Estimated by a model fitted to DFT

Crystal & Theory & Remark & Work of separation per unit area [J/m²] \\
\hline
CoSn(10$\bar{1}$0) grown on strontium fluoride (111) & surrogate r²SCAN+rVV10 & this method failed a lab check: work of separation & 0.52 \\
palladium monotelluride (10$\bar{1}$0) grown on titanium disilicide (010) [Fddd] & surrogate r²SCAN+rVV10 & - & 2.05 \\